Machine-learning estimates, not calculations

Task: estimate the surrogate r2SCAN+rVV10 result for CaAg(111) on NiB(010).
Answer: ideal work of separation 2.3 J/m²

Task: estimate the surrogate r2SCAN+rVV10 result for LiPd(0001) on TlBiS₂(0001) (remark: this method failed a lab check: work of separation).
Answer: ideal work of separation 0.64 J/m²

Task: estimate the surrogate r2SCAN+rVV10 result for Ni(001) on TiC(110) (rock salt structure) (remark: this method has passed no lab check, and failed one on pairs that react).
Answer: ideal work of separation 4.98 J/m²

Q: What does surrogate r2SCAN+rVV10 give for ZrN(100) on LaBi(100)?
A: The ideal work of separation is 1.28 J/m².

Q: What does surrogate r2SCAN+rVV10 give for V₃B₂(100) on monoclinic MoO₂(100)?
A: The ideal work of separation is 2.65 J/m².

Task: estimate the surrogate r2SCAN+rVV10 result for Tl₂PtCl₆(100) on Y₂Ge₂O₇(001).
Answer: ideal work of separation 0.45 J/m²

Q: What does surrogate r2SCAN+rVV10 give for Ir₃Si(110) on Cr₅B₃(001)?
A: The ideal work of separation is 6.84 J/m².

Q: What does surrogate r2SCAN+rVV10 give for PtSi(101) on Pt₂Ge₃(001)?
A: The ideal work of separation is 2.39 J/m².

Q: What does surrogate r2SCAN+rVV10 give for Pm-3m TiIr3(100) on Fm-3m La(110)?
A: The ideal work of separation is 3.87 J/m².

Q: What does surrogate r2SCAN+rVV10 give for Ta₃Al₂C(100) on TaB(010)?
A: The ideal work of separation is 5.98 J/m².

Q: What does surrogate r2SCAN+rVV10 give for Nb₂Se₃(101̄) on LaPt₂(110)?
A: The ideal work of separation is 1.37 J/m².

Task: estimate the surrogate r2SCAN+rVV10 result for DyH₂(110) on HfN(100).
Answer: ideal work of separation 1.62 J/m²

Q: What does surrogate r2SCAN+rVV10 give for Pm-3m Ti3AlC(100) on Fm-3m Pd(100)?
A: The ideal work of separation is 4.6 J/m².

Task: estimate the surrogate r2SCAN+rVV10 result for ThN(100) on CuSe₂(010).
Answer: ideal work of separation 2.46 J/m²

Q: What does surrogate r2SCAN+rVV10 give for Pm-3m TiTc(110) on I-42d CdGeAs2(101) (remark: this method failed a lab check: work of separation)?
A: The ideal work of separation is 2.62 J/m².

Q: What does surrogate r2SCAN+rVV10 give for NiS(101̄1) on HfSiO₄(110) (remark: this method failed a lab check: work of separation)?
A: The ideal work of separation is 0.95 J/m².